Surrogate-model predictions for known or invented materials (not simulated directly):

- P42/nmc ZrO2(001) on Fm-3m LaP(100): ML-r2SCAN+rVV10 shortest distance across 2.41 Å
- copper gallium diselenide (110)/tungsten diselenide (0001): ML-r2SCAN+rVV10 shortest distance across 3.41 Å
- I4/m Ti5Se4(100) on Pm-3m MgAu(110): ML-r2SCAN+rVV10 shortest distance across 2.61 Å
- sodium hydride (100)/hafnium dodecaboride (111): ML-r2SCAN+rVV10 shortest distance across 1.36 Å
- lutetium(0001)/CaAg(010): ML-r2SCAN+rVV10 shortest distance across 3.01 Å
- ruthenium aluminide (100)/bismuth selenide (0001): ML-r2SCAN+rVV10 shortest distance across 2.41 Å
- zirconium silicon sulfide (001)/Mn3Ga(001): ML-r2SCAN+rVV10 shortest distance across 2.34 Å
- cobalt chromite (100)/SrBi2O4(100): ML-r2SCAN+rVV10 shortest distance across 1.92 Å
- LaNi2(100)/Y3TaO7(010): ML-r2SCAN+rVV10 shortest distance across 2.10 Å
- C2/m NbSb2(10-1) on F-43m InP(110): ML-r2SCAN+rVV10 shortest distance across 2.53 Å
- silver chloride (110)/AlGaN2(100) [wurtzite (11-20)], lattice match 2: ML-r2SCAN+rVV10 shortest distance across 2.16 Å
- Fm-3m Ag(111) on I-4 ZnAl2Se4(100): ML-r2SCAN+rVV10 shortest distance across 2.55 Å
- Pm-3m BaNbO3(100) on Pm-3m TbMg(100), fit 2: ML-r2SCAN+rVV10 shortest distance across 2.25 Å
- lead selenide (100)/Ba2ZrO4(110): ML-r2SCAN+rVV10 shortest distance across 2.34 Å
- tantalum pentoxide (110)/Y5Si3(10-10): ML-r2SCAN+rVV10 shortest distance across 2.18 Å
- sodium fluoride (100)/gadolinium orthogallate (001): ML-r2SCAN+rVV10 shortest distance across 2.21 Å
- molybdenum diselenide (0001)/titanium dioxide (101) (I41/amd): ML-r2SCAN+rVV10 shortest distance across 2.99 Å
- ZrRh3(111)/KSmS2(10-14): ML-r2SCAN+rVV10 shortest distance across 2.37 Å
- nickel monoaluminide (110)/Ba3In2O6(001): ML-r2SCAN+rVV10 shortest distance across 1.81 Å
- hexagonal yttrium disilicide (10-10)/Ti5Te4(110): ML-r2SCAN+rVV10 shortest distance across 2.60 Å
- ZrMo2(111)/ruthenium(0001): ML-r2SCAN+rVV10 shortest distance across 2.59 Å
- LaZn5(10-10)/potassium peroxide (010), lattice match 2: ML-r2SCAN+rVV10 shortest distance across 1.95 Å
- titanium nitride (100)/gallium arsenide (110): ML-r2SCAN+rVV10 shortest distance across 2.80 Å
- zirconium digermanide (001)/cesium hexachlorostannate (111): ML-r2SCAN+rVV10 shortest distance across 2.69 Å